Ba3Er2B30 [P2/m] by ML-DFT-r2SCAN -> ZPVE 109 meV/atom
Fr2LiSbCl6 [Fm-3m] by ML-r2SCAN+rVV10 -> ZPVE 21.8 meV/atom
La3Al2BTe3O6 [I4mm, No. 107] by ML-DFT-r2SCAN -> ZPVE 59.6 meV/atom
Zn2TiO4 [Fd-3m, No. 227] by ML-DFT-r2SCAN -> ZPVE 63.9 meV/atom
BaYb2CuO5 [Pnma] by ML-DFT-r2SCAN -> ZPVE 51.0 meV/atom
InCo2 [P63/mmc] by ML-DFT-r2SCAN -> ZPVE 27.9 meV/atom
RbAg3S2 [C2/m, No. 12] by ML-DFT-r2SCAN -> ZPVE 21.4 meV/atom
SRhGeO6 [P42nm, No. 102] by ML-r2SCAN+U -> ZPVE 87 meV/atom
Ba3CaTe2O9 [C2/c, No. 15] by ML-DFT-r2SCAN -> ZPVE 51.8 meV/atom
Zn2BiSbO6 [R3, No. 146] by ML-DFT-r2SCAN -> ZPVE 58.2 meV/atom
Cu2TeS3 [Cc] by ML-DFT-r2SCAN -> ZPVE 32.4 meV/atom
Ba3As4 [Fdd2, No. 43] by ML-r2SCAN+rVV10 -> ZPVE 20.7 meV/atom
ZnIrTaO6 [P42nm, No. 102] by ML-DFT-r2SCAN -> ZPVE 67.6 meV/atom
Li2CdSnTe2S2 [Fmm2] by ML-DFT-r2SCAN -> ZPVE 33.2 meV/atom
Na4NiO3 [Cc] by ML-r2SCAN+U -> ZPVE 49.5 meV/atom
BaClF [P4/nmm, No. 129] by ML-r2SCAN+rVV10 -> ZPVE 29.6 meV/atom
HgZn2Te3 [Cc, No. 9] by ML-r2SCAN+rVV10 -> ZPVE 21.1 meV/atom
SrBiAsO5 [P-1, No. 2] by ML-DFT-r2SCAN -> ZPVE 62.4 meV/atom
RbMgAlF6 [Pnma] by ML-DFT-r2SCAN -> ZPVE 58.5 meV/atom
AuGaS2 [P63/mmc] by ML-DFT-r2SCAN -> ZPVE 37.7 meV/atom
Pb3Sr3(TeO6)(PO4)2 [P321, No. 150] by ML-DFT-r2SCAN -> ZPVE 67.3 meV/atom
Y2Te9 [C2/c, No. 15] by ML-r2SCAN+rVV10 -> ZPVE 17.9 meV/atom
Li6Tl2TiO6 [R-3] by ML-DFT-r2SCAN -> ZPVE 64.0 meV/atom
Ca2AlRuO6 [Fm-3m, No. 225] by ML-DFT-r2SCAN -> ZPVE 68.3 meV/atom
Ag2Ni2F7 [Fd-3m, No. 227] by ML-r2SCAN+U -> ZPVE 42.6 meV/atom
VNi3 [I4/mmm] by ML-DFT-r2SCAN -> ZPVE 39.7 meV/atom
LaTi2 [P63/mmc, No. 194] by ML-DFT-r2SCAN -> ZPVE 24.5 meV/atom
NpOBr4 [I4/m, No. 87] by ML-r2SCAN+rVV10 -> ZPVE 27.4 meV/atom
Ba7Hf2Nb4O21 [R-3m, No. 166] by ML-DFT-r2SCAN -> ZPVE 56.1 meV/atom
IrMnGeO4 [Pnma] by ML-r2SCAN+U -> ZPVE 65.7 meV/atom
NbNi [Cmcm] by ML-DFT-r2SCAN -> ZPVE 32.8 meV/atom
Fr2PaF7 [I-42d, No. 122] by ML-DFT-r2SCAN -> ZPVE 37.5 meV/atom